Estimated by a model fitted to DFT

| crystal | space group | system | theory | result |
|---|---|---|---|---|
| h-BN | P63/mmc | Ag on B's site next to interstitial H | ML-HSE | binding energy (positive if they attract) (between neutral defects) 5.15 eV |
| bixbyite In2O3 | Ia-3 | gallium–aluminum complex (Ga_{O}–Al_{In}) | ML-predicted HSE | binding energy (positive if they attract) (Al_In(0) + Ga_O(+3) → Al_In–Ga_O(+3)) 1.07 eV |
| monoclinic HfO2 | P21/c | vacancy–aluminum complex (v_{Hf}–Al_{Hf}) | ML-estimated HSE | binding energy (positive if they attract) (Al_Hf(-1) + v_Hf(0) → Al_Hf–v_Hf(-1)) 0.77 eV |
| beta-Ga2O3 | - | chlorine–boron complex (Cl_{O}–B_{Ga}) | ML-predicted HSE | binding energy (positive if they attract) (between neutral defects) 0.84 eV |
| hexagonal GaN | - | fluorine–tungsten complex (F_{i}–W_{Ga}) | ML-predicted HSE | binding energy (positive if they attract) (W_Ga(+2) + F_i(-1) → W_Ga–F_i(+1)) 1.34 eV |
| antiferrodistortive SrTiO3 | - | sulfur–gallium complex (S_{O}–Ga_{Sr}) | ML-HSE | binding energy (positive if they attract) (between neutral defects) 0.51 eV |
| rhombohedral LaAlO3 | - | fluorine–chromium complex (F_{i}–Cr_{i}) | surrogate HSE | binding energy (positive if they attract) (Fermi level at mid-gap) 0.77 eV |
| C | Fd-3m | Ag on C's site next to O on C's site | ML-predicted HSE | binding energy (positive if they attract) (Ag_C(-1) + O_C(0) → Ag_C–O_C(-1)) 5.82 eV |